Estimates for ideal, clean interfaces

Task: estimate the surrogate r2SCAN+rVV10 result for C2/m Pt3Si(10-1) on Im-3m W(110).
Answer: interface separation energy 4.55 J/m²

Q: What does surrogate r2SCAN+rVV10 give for rutile-type IrO₂ (100) deposited on rhombohedral RbLaO₂ (10-14) (remark: this method failed a lab check: work of separation)?
A: The interface separation energy is 1.09 J/m².

Task: estimate the surrogate r2SCAN+rVV10 result for bcc Cs (100) deposited on rhombohedral Ti₅Al₂C₃ (0001).
Answer: interface separation energy 0.66 J/m²

Q: What does surrogate r2SCAN+rVV10 give for cubic YN (100) deposited on cubic SrTiO₃ (100)?
A: The interface separation energy is 1.43 J/m².

Q: What does surrogate r2SCAN+rVV10 give for A15 Nb₃Au (100) deposited on cubic Ir (100)?
A: The interface separation energy is 6.24 J/m².

Task: estimate the surrogate r2SCAN+rVV10 result for α-Tl (10-10) deposited on orthorhombic Pd₃S (001).
Answer: interface separation energy 2.12 J/m²

Q: What does surrogate r2SCAN+rVV10 give for face-centered cubic Pd (111) deposited on hexagonal MnTe (0001) (remark: this method failed a lab check: work of separation)?
A: The interface separation energy is 2.03 J/m².

Task: estimate the surrogate r2SCAN+rVV10 result for MAX-phase Zr₂InN (0001) deposited on tetragonal Cu₂ZnGeSe₄ (101) (remark: this method failed a lab check: work of separation).
Answer: interface separation energy 3.34 J/m²

Q: What does surrogate r2SCAN+rVV10 give for hexagonal YB₂ (10-11) deposited on C54 RuAl₂ (001) (remark: this method failed a lab check: work of separation)?
A: The interface separation energy is 2.56 J/m².

Q: What does surrogate r2SCAN+rVV10 give for P63/mmc Er(0001) on Fd-3m ZnRh2O4(110) (remark: this method failed a lab check: work of separation)?
A: The interface separation energy is 5.84 J/m².

Q: What does surrogate r2SCAN+rVV10 give for cubic VH₂ (110) deposited on monoclinic XeF₄ (10-2) (remark: this method failed a lab check: work of separation)?
A: The interface separation energy is 4.38 J/m².

Q: What does surrogate r2SCAN+rVV10 give for P-3m1 SiTe2(10-10) on C2/m As2Te3(001) (remark: this method failed a lab check: work of separation)?
A: The interface separation energy is 0.21 J/m².